Machine-learning estimates, not calculations

| Compound | Symmetry | System | Functional | Migration barrier [eV] |
|---|---|---|---|---|
| gallium arsenide (GaAs) | - | interstitial iron diffusion, 2+ charge state | ML-predicted r²SCAN | 0.69 |
| WC-type TaN | - | V$_{Ta}$-mediated S$_{Ta}$ diffusion | ML-r²SCAN | 4 |
| zinc telluride (ZnTe) | - | interstitial rhenium diffusion, 3+ charge state | ML-predicted HSE | 1.37 |
| α-quartz SiO$_2$ | - | V$_{O}$-mediated Br$_{O}$ diffusion, 1+ charge state | surrogate r²SCAN | 4.74 |
| gallium phosphide (GaP) | - | interstitial palladium diffusion, neutral charge state | ML-HSE | 0.46 |
| WSe2 | P63/mmc | Fe migration by the interstitial mechanism, bulk 2H, charge +3 | ML-r²SCAN | 1.08 |
| 3C-SiC | - | V$_{Si}$-mediated Ru$_{Si}$ diffusion, neutral charge state | ML-HSE | 5.25 |
| anatase TiO$_2$ | - | V$_{Ti}$-mediated Re$_{Ti}$ diffusion, 1- charge state | estimated r²SCAN | 2.79 |
| polar orthorhombic HfO$_2$ | - | V$_{O}$-mediated I$_{O}$ diffusion, 1+ charge state | surrogate HSE | 3.13 |
| bixbyite Sc$_2$O$_3$ | - | interstitial manganese diffusion, 1+ charge state | surrogate HSE | 1.07 |
| GeO2 | P42/mnm | B migration by the interstitial mechanism, rutile, charge +3 | ML-r²SCAN | 0.9 |
| ZnS | F-43m | Br migration by the interstitial mechanism, zinc-blende, charge +1 | estimated HSE | 0.69 |
| ZrSiO4 | I41/amd | Sn migration by the interstitial mechanism, zircon-type, charge +4 | estimated r²SCAN | 1.46 |
| garnet Y$_3$Al$_5$O$_{12}$ | - | interstitial arsenic diffusion, 1- charge state | ML-estimated r²SCAN | 0.72 |
| C54 TiSi$_2$ | - | V$_{Si}$-mediated Se$_{Si}$ diffusion | ML-predicted r²SCAN | 1.01 |
| BeO | P63mc | Lu migration by the interstitial mechanism, wurtzite, charge +1 | estimated r²SCAN | 1.49 |